Formula; Space group; System; Method; Remark; Result
Ag8Al6Sn3Zn16; C2/m; -; ML-r2SCAN; -; plasma frequency ωp 5.1 eV
amorphous SiO2/HfO2 with an oxide layer of 75% In and 25% Sm; -; -; ML-r2SCAN; "a learned potential made the glass; this method failed a lab check; the HfO2 is largely crystalline"; threshold voltage shift ΔVth -0.24 V
Mo; Im-3m; isolated Ca solute atom; ML-r2SCAN; -; solution energy relative to the elemental solute 2.9 eV
MgBO2F; Cmc21; -; ML-r2SCAN; -; mean linear CTE at 300 K 9 ×10⁻⁶ K⁻¹
La2SnSbP3; Fmmm; -; ML-r²SCAN+rVV10; -; shear modulus G 33 GPa
junction between InP0.625As0.375 and In0.6875Ga0.3125P0.5Sb0.5 (substrate: In0.875Al0.125As(001)); -; -; ML-HSE06 with spin–orbit coupling; this method failed a lab check; valence band lineup (InAs0.375P0.625 measured from In0.6875Ga0.3125P0.5Sb0.5) -0.5 eV
glassy Si0.51Mg0.27Al0.16Y0.06Ox; -; -; ML-HSE06; a learned potential made the glass; estimated energy gap including band tails 5.5 eV
RbAgTe; P-1; (101) surface; ML-r²SCAN+rVV10; -; ionization energy 3.9 eV
I4/mmm ZrH2(112) on P63/mmc Na3As(0001); -; -; ML-r²SCAN+rVV10 with HSE06 band edges; this method failed a lab check; φBn -0.5 eV
Hf3O12SnSr4; P-1; N_O, in the growth that favours it most; ML-r²SCAN with HSE06 band edges; further charges may be stable; formation energy with the Fermi level at midgap 2.2 eV
Y2OsRh; Fm-3m; (110) surface; ML-r²SCAN+rVV10; -; work function 3.8 eV
Fe2Pd3Pt4SnZr4; P4mm; -; ML-r2SCAN; -; plasma frequency ωp 3.1 eV